# Machine-learning estimates for real and hypothetical materials (not calculations)

InSbS4 (P2/m), In vacancy, in the growth that favours it most / ML-r2SCAN with HSE06 band edges (remark: further charges may be stable) / formation energy with Fermi level in mid gap 1.5 eV
amorphous Ge20Ga9S31Te40 / ML-DFT (r2SCAN) (remark: a learned potential made the glass) / static dielectric constant 17
InGaTeSe4 (Cc) / ML-DFT (r2SCAN) / bulk modulus 19 GPa
Cl2Zn (P-6) / ML-DFT (r2SCAN) / mean linear thermal expansion at 300 K 24 ppm/K
La7Sc (Cmmm), (221) surface / ML-DFT (r2SCAN) / surface energy 0.8 J/m2
β-(AlxGa1−x)2O3 (x = 0.125)/β-Ga2O3 heterojunction on a (010) β-Al1.5In0.25Ga0.25O3 substrate / an ML model of a dielectric-dependent hybrid + SOC (remark: this method failed a lab check) / electron barrier from the first layer into the second -0.3 eV
Ca20Ti5VIn6Sb8 (I4/mmm) / ML-DFT (r2SCAN) / plasma frequency 1.1 eV
CaAl2O4 (Fd-3m), O vacancy, in the growth that favours it most / ML-r2SCAN with HSE06 band edges (remark: further charges may be stable) / formation energy with Fermi level in mid gap 0.0 eV
amorphous As49Sn14Te37 / ML-r2SCAN+D3 (remark: a learned potential made the glass) / predicted gap without tail states 1.0 eV
K2Na2S3Se3 (P-4c2) / ML-DFT (r2SCAN) / electronic permittivity by r2SCAN 4.7
O2Sn (P42/mnm), point defect Al(Sn) / ML-DFT (r2SCAN) (remark: further charges may be stable) / transition level above valence band (0/-1) 0.9 eV
Lu3Mg2O8 (C2/m) / ML-r2SCAN+U / energy of formation -3.1 eV/atom
Mg2TeSe (P4/mmm), (001) surface / ML-DFT (r2SCAN) / ionization energy 5.2 eV
Br3MnRb (Pnma), T/K = 300 / ML-r2SCAN+U+rVV10 / isotopically pure lattice thermal conductivity 0.7 W/(m K)
Al2Ca2Ge2Te (P63/mmc), (10-10)-oriented surface / ML-DFT (r2SCAN) / surface energy 0.7 J/m2
LaS(100)/BeO(11-20) Schottky contact / ML-r2SCAN+rVV10 with HSE06 band edges (remark: this method failed a lab check) / electron barrier 3.4 eV
K0.5Na0.5NbO3/KTa0.25Nb0.75O3 on CaZrO3(001) / an ML model of a dielectric-dependent hybrid + SOC (remark: this method failed a lab check) / hole barrier from the first layer into the second 0.1 eV
Au alloyed with Mn (T = 800 K) / ML-DFT (r2SCAN) / free energy of segregation to grain boundaries -0.1 eV
C2/c Ta2O5(110) on I41/a CaWO4(112) / ML-r2SCAN+rVV10 with HSE06 band edges / valence offset (film less substrate) 0.9 eV
BeHO5SiY (P21/c) / ML-hybrid DFT (HSE06) / static permittivity 9
amorphous B0.87In0.13O0.913N0.391 / ML-DFT (r2SCAN) (remark: a learned potential made the glass) / static dielectric constant 5.9
AlAsSeSi (P3m1) / ML-r2SCAN+rVV10 / hole mass 0.4 m_e
Pb(110)/ML Bi2Te3 / ML-r2SCAN+rVV10 / unrelaxed work of separation 0.5 J/m²
F-43m GaP(110) on Cmc21 SrBi2Ta2O9(100) / ML-r2SCAN+rVV10 (remark: this method failed a lab check) / work of separation 1.3 J/m²